Machine-learning estimates, not calculations

Within ML-r²SCAN+rVV10, CaCu5-type YCo5 (0001) on a cubic GaSb (111)B substrate (remark: this method failed a lab check: work of separation) is found to have a work of separation of 2.7 J/m^2.
Within ML-r²SCAN+rVV10, hexagonal close-packed Os (10-10) on a Cu3Au-type HfIr3 (100) substrate is found to have a work of separation of 6.4 J/m^2.
Within ML-r²SCAN+rVV10, cubic HfRu (110) on a tetragonal CuMnAs (001) substrate is found to have a work of separation of 3.8 J/m^2.
tetragonal TaRu (110) on a chalcopyrite MgGeAs2 (001) substrate was studied in ML-r²SCAN+rVV10 (remark: this method failed a lab check: work of separation), where its work of separation equals 2.9 J/m^2.
Within ML-r²SCAN+rVV10, cubic FeCo (110) on a monoclinic BaBiO3 (111) substrate (remark: this method failed a lab check: work of separation) is found to have a work of separation of 2.8 J/m^2.
rhombohedral SnSb2Te4 (0001) on a hexagonal SrCuAs (10-12) substrate was studied in ML-r²SCAN+rVV10, where its work of separation equals 0.7 J/m^2.
tetragonal Ti3Ge (101) on a cubic ScPdSb (110) substrate was studied in ML-r²SCAN+rVV10 (remark: this method failed a lab check: work of separation), where its work of separation equals 2.4 J/m^2.
P63/mmc C(0001) on Ibam Ba2ZnAs2(010) was studied in ML-r²SCAN+rVV10 (remark: this method failed a lab check: work of separation), where its work of separation equals 0.4 J/m^2.
Within ML-r²SCAN+rVV10, L12 PaIr3 (100) on a cubic NiMnSb (110) substrate is found to have a work of separation of 4 J/m^2.
Within ML-r²SCAN+rVV10, orthorhombic HfSi2 (010) on a monoclinic Ta2Se3 (10-1) substrate is found to have a work of separation of 1.7 J/m^2.
Within ML-r²SCAN+rVV10, C2/m TiO(001) on P63mc GaN(11-20) (remark: this method failed a lab check: work of separation) is found to have a work of separation of 2.4 J/m^2.
Within ML-r²SCAN+rVV10, Cd(0001) on Pd2Si(0001) (Fe2P structure) (remark: this method has passed no lab check, and failed one on pairs that react) is found to have a work of separation of 2.1 J/m^2.
Within ML-r²SCAN+rVV10, Im-3m Ir3Ge7(100) on F-43m AlSb(100) (remark: this method failed a lab check: work of separation) is found to have a work of separation of 1.8 J/m^2.
Within ML-r²SCAN+rVV10, orthorhombic Cu3Sn (100) on a hcp Er (10-10) substrate is found to have a work of separation of 2.8 J/m^2.
Within ML-r²SCAN+rVV10, Ibam V6Si5(011) on I4/mcm Ta2Si(211) is found to have a work of separation of 4 J/m^2.
Within ML-r²SCAN+rVV10, hexagonal MgB2 (10-11) on a cubic ZrO2 (111) substrate (remark: this method failed a lab check: work of separation) is found to have a work of separation of 1.3 J/m^2.
Within ML-r²SCAN+rVV10, α-Al (100) on a cubic ScAl3 (100) substrate is found to have a work of separation of 2.6 J/m^2.
tetragonal MnIr (110) on a monoclinic LaNbO4 (22-1) substrate was studied in ML-r²SCAN+rVV10 (remark: this method failed a lab check: work of separation), where its work of separation equals 1.6 J/m^2.
Within ML-r²SCAN+rVV10, Fm-3m PtSn2(111) on F-43m GaAs(111)A (remark: this method failed a lab check: work of separation) is found to have a work of separation of 1.3 J/m^2.
R-3m Ti8C5(0001) on P63/mmc Ta2AlC(0001) was studied in ML-r²SCAN+rVV10, where its work of separation equals 6.3 J/m^2.
Within ML-r²SCAN+rVV10, orthorhombic IrSi (011) on a cubic La (100) substrate is found to have a work of separation of 3.3 J/m^2.
Within ML-r²SCAN+rVV10, CuAu-type NbIr (110) on a cubic ZrRh3 (110) substrate is found to have a work of separation of 5.1 J/m^2.
Within ML-r²SCAN+rVV10, cubic C (111) on a matlockite-type PbBrF (001) substrate is found to have a work of separation of 0.2 J/m^2.
Within ML-r²SCAN+rVV10, GeO2 (100) (rutile type) covered by Co (0001) (remark: this method failed a lab check: a work of adhesion's change between two substrates) is found to have a work of separation of 1.3 J/m^2.
cubic ScAs (100) on a body-centered cubic Na (110) substrate was studied in ML-r²SCAN+rVV10, where its work of separation equals 0.8 J/m^2.
Within ML-r²SCAN+rVV10, SiO2 (001) (P41212) on a marcasite-type OsSb2 (101) substrate is found to have a work of separation of 1.8 J/m^2.
Within ML-r²SCAN+rVV10, Fe(110) on C-ended W2C(110) (ζ-Fe2N structure) (remark: this method has passed no lab check, and failed one on pairs that react) is found to have a work of separation of 3.7 J/m^2.
Within ML-r²SCAN+rVV10, cubic Cu3Au (100) on a cubic ScSb (100) substrate is found to have a work of separation of 2 J/m^2.
Within ML-r²SCAN+rVV10, hexagonal LaZn5 (10-10) on a fluorite-type DyH2 (111) substrate is found to have a work of separation of 1.6 J/m^2.
Within ML-r²SCAN+rVV10, chalcopyrite-type CuPN2 (101) on a tetragonal MgH2 (100) substrate is found to have a work of separation of 1.8 J/m^2.
Within ML-r²SCAN+rVV10, cubic TbHg (110) on a D03 LaMg3 (111) substrate is found to have a work of separation of 1.9 J/m^2.
tetragonal ZrSiSe (001) on a cubic Pd16S7 (110) substrate was studied in ML-r²SCAN+rVV10, where its work of separation equals 1.2 J/m^2.